Machine-learning estimates, not calculations

crystal  functional  remark  result
ScAlN$_{2}$ (110) (Pmc2$_{1}$) [wurtzite (10-10)]/GeTe (11$\bar{2}$0) (R3m)  ML-r2SCAN+rVV10  -  interface separation energy 1.1 J/m^2
Cr$_{3}$C$_{2}$ (001) (Pnma)/NbPd$_{3}$ (101) (I4/mmm)  ML-r2SCAN+rVV10  -  interface separation energy 4.7 J/m^2
Ta$_{5}$N$_{6}$ (0001) (P6$_{3}$/mcm)/Sc$_{3}$InN (100) (Pm$\bar{3}$m)  ML-r2SCAN+rVV10  -  interface separation energy 2.2 J/m^2
ScS (100) (Fm$\bar{3}$m)/Cu$_{3}$TaS$_{4}$ (100) (P$\bar{4}$3m)  ML-r2SCAN+rVV10  this method failed a lab check: work of separation  interface separation energy 1.3 J/m^2
ScB$_{2}$ (0001) (P6/mmm)/HgCdTe$_{2}$ (001) (P$\bar{4}$m2) [zincblende (100)]  ML-r2SCAN+rVV10  this method failed a lab check: work of separation  interface separation energy 2.2 J/m^2
Nb$_{2}$C (011) (Pnma)/BaAg$_{5}$ (10$\bar{1}$0) (P6/mmm)  ML-r2SCAN+rVV10  -  interface separation energy 2.1 J/m^2
V$_{3}$Si (100) (Pm$\bar{3}$n)/Co$_{2}$Si (001) (Pnma)  ML-r2SCAN+rVV10  -  interface separation energy 4.4 J/m^2
I4/mcm Ni2B(110) on R-3m Ti5Al2C3(0001)  ML-r2SCAN+rVV10  -  interface separation energy 4.9 J/m^2
Tm (0001) (P6$_{3}$/mmc)/LaRu$_{2}$ (111) (Fd$\bar{3}$m)  ML-r2SCAN+rVV10  -  interface separation energy 2.9 J/m^2
NbAu$_{2}$ (11$\bar{2}$0) (P6/mmm)/ZrSiS (001) (P4/nmm)  ML-r2SCAN+rVV10  -  interface separation energy 1.4 J/m^2
PdCoO$_{2}$ (0001) (R$\bar{3}$m)/TlF (100) (Pbcm)  ML-r2SCAN+rVV10  this method failed a lab check: work of separation  interface separation energy 1.6 J/m^2
ZrB$_{12}$ (100) (Fm$\bar{3}$m)/Ti$_{5}$Si$_{3}$ (10$\bar{1}$0) (P6$_{3}$/mcm)  ML-r2SCAN+rVV10  -  interface separation energy 4.6 J/m^2
Pt(001) on BaWO4(101) (scheelite structure)  ML-r2SCAN+rVV10  this method failed a lab check: a work of adhesion's change between two substrates  work of interfacial separation per unit area 0.7 J/m^2
cubic Tl2PtCl6(110) on orthorhombic InI(111)  ML-r2SCAN+rVV10  -  interface separation energy 0.3 J/m^2
Nb (110) (Im$\bar{3}$m)/ZrAl$_{3}$ (101) (I4/mmm)  ML-r2SCAN+rVV10  -  interface separation energy 3.6 J/m^2
ThO$_{2}$ (111) (Fm$\bar{3}$m)/Se (10$\bar{1}$0) (P3$_{1}$21)  ML-r2SCAN+rVV10  -  interface separation energy 0.4 J/m^2
P63/mmc Ti3Al(0001) on P-3m1 TiTe2(0001)  ML-r2SCAN+rVV10  -  interface separation energy 1.7 J/m^2
Pd(001) on Ti2N(110) (anti-rutile structure)  ML-r2SCAN+rVV10  this method has passed no lab check, and failed one on pairs that react  work of interfacial separation per unit area 4.5 J/m^2
Nb (100) (Im$\bar{3}$m)/NbAs (101) (I4$_{1}$md)  ML-r2SCAN+rVV10  -  interface separation energy 4.1 J/m^2
P-6m2 TaN(10-10) on Ccce AuSn4(010)  ML-r2SCAN+rVV10  -  interface separation energy 0.9 J/m^2
Pm-3m ScPt3(111) on P-62m Pd2Si(11-21)  ML-r2SCAN+rVV10  -  interface separation energy 3.5 J/m^2
DyH$_{2}$ (111) (Fm$\bar{3}$m)/Ba$_{3}$P$_{4}$ (010) (Fdd2)  ML-r2SCAN+rVV10  this method failed a lab check: work of separation  interface separation energy 0.9 J/m^2
Mo$_{3}$Ge (100) (Pm$\bar{3}$n)/K$_{2}$SnCl$_{6}$ (100) (Fm$\bar{3}$m)  ML-r2SCAN+rVV10  this method failed a lab check: work of separation  interface separation energy 1.3 J/m^2
Mo$_{3}$Si (100) (Pm$\bar{3}$n)/Na$_{2}$HgO$_{2}$ (001) (I4/mmm)  ML-r2SCAN+rVV10  this method failed a lab check: work of separation  interface separation energy 2 J/m^2